Estimated by a model fitted to DFT

α-Al2O3, germanium–antimony defect pair (Ge_Al–Sb_Al) by ML-HSE06 hybrid DFT (remark: shallow levels aren't counted) => (+/-) defect level below the bottom of the conduction band 2.66 eV
beta-Ga2O3 (C2/m, #12), cobalt–oxygen defect pair (Co_i–O_i) by estimated HSE06 hybrid DFT => Eb (positive = bound) for Co_i^{•} + O_i′ ⇌ (Co_i–O_i)^{×} 1.75 eV
GaN, vacancy–carbon defect pair (V_N–C_i) by ML-HSE06 hybrid DFT => Eb (positive = bound) for V_N^{•} + C_i^{×} ⇌ (V_N–C_i)^{•} 2.03 eV
HfZrO4 (Pc, #7), boron–magnesium defect pair (B_Zr–Mg_Hf), chemically ordered alloy by estimated HSE06 hybrid DFT (remark: shallow levels aren't counted) => (-/3-) defect level above the top of the valence band 1.72 eV